Calculated results with some random noise added

## monoclinic HfO2 in P21/c, C on O's site next to C on O's site
approximate HSE06 hybrid DFT results
remark: C_O–C_O(+4) has rearranged away from the named sites; a level of C_O–C_O may be missing
transition level above valence band (+4/+2): 1.59 eV

## wurtzite AlN in P63mc, Hf on Al's site next to Zr on Al's site
approximate HSE06 hybrid DFT results
transition level above valence band (0/-1): 4.66 eV

## 4H-SiC in P6₃mc, no. 186, nearest-neighbor N_{C}–C_{Si} pair
approximate HSE06 hybrid DFT results
transition level above valence band (+1/0): 2.41 eV

## GaN, nearest-neighbor Beᵢ–Mn_{Ga} pair
approximate HSE06 hybrid DFT results
transition level above valence band (+2/+1): 1.21 eV

## diamond cubic Si in Fd-3m, P on Si's site next to interstitial Ni
approximate HSE06 hybrid DFT results
transition level above valence band (+1/0): 0.54 eV

## HfZrO4 in Pc, Ga on Hf's site next to Ta on Hf's site, an ordered alloy
approximate HSE06 hybrid DFT results
remark: some electrons of Ga_Hf–Ta_Hf(-4) may be the host's own; some electrons of Ga_Hf–Ta_Hf(-5) may be the host's own; Ga_Hf–Ta_Hf(-5) may not be converged; the host may rearrange around Ga_Hf–Ta_Hf(-5); the host may rearrange around Ga_Hf–Ta_Hf(-4)
transition level above valence band (-4/-5): 5.05 eV

## α-quartz SiO₂ in P3₂21, no. 154, nearest-neighbor Ge_{Si}–Ga_{Si} pair
approximate HSE06 hybrid DFT results
transition level above valence band (0/-1): 1.06 eV

## 2H-WSe₂, nearest-neighbor Vac_{W}–Mo_{W} pair
approximate HSE06 hybrid DFT results
transition level above valence band (-1/-2): 1.12 eV

## rutile GeO2 in P42/mnm, N on O's site next to Si on Ge's site
approximate HSE06 hybrid DFT results
remark: N_O–Si_Ge(+5) may not be converged; N_O–Si_Ge(+4) has rearranged away from the named sites
transition level above valence band (+5/+4): 0.32 eV

## zincblende Si₀.₅Ge₀.₅, nearest-neighbor Hᵢ–As_{Si} pair, an ordered alloy
approximate HSE06 hybrid DFT results
remark: As_Si–H_i(0) can rearrange into a lower defect; As_Si–H_i can rearrange into a lower defect
transition level above valence band (+2/0): 0.29 eV

## monoclinic ZrO₂ in P2₁/c, no. 14, nearest-neighbor Hᵢ–Sc_{Zr} pair
approximate HSE06 hybrid DFT results
transition level above valence band (0/-2): 4.7 eV

## h-BN in P6₃/mmc, no. 194, nearest-neighbor Vac_{N}–B_{N} pair
approximate HSE06 hybrid DFT results
transition level above valence band (+1/0): 1.69 eV